GdH4 in #12
functional: ML-r2SCAN+rVV10
hole mass: 0.63 m_0

C12H12Mg2N2O10 in #2
functional: ML-r2SCAN+rVV10
hole mass: 11.8 m_0

GdScBi2Mo2O12 in #2
functional: ML-r²SCAN
hole mass: 2.46 m_0

K6RaNpCu2O10 in #148
functional: ML-r²SCAN
hole mass: 17.8 m_0

La4Mn3O9 in #1
functional: ML-r2SCAN+U
hole mass: 5.5 m_0

boric oxide in #15
functional: ML-r²SCAN
hole mass: 3.6 m_0

AlIn3Si4C16N16 in #19
functional: ML-r²SCAN
hole mass: 6.2 m_0

Ge10H4N4S4 in #14
functional: ML-r2SCAN+rVV10
hole mass: 0.89 m_0

Li5TeS3BrCl2 in #30
functional: ML-r²SCAN
hole mass: 1.21 m_0

BaLa8CoPt6O26 in #1
functional: ML-r2SCAN+U
hole mass: 4.8 m_0

Rb6La3Pu3Se4S8 in #10
functional: ML-r2SCAN+rVV10
hole mass: 9.2 m_0

RbYU2O8 in #5
functional: ML-r²SCAN
hole mass: 2.81 m_0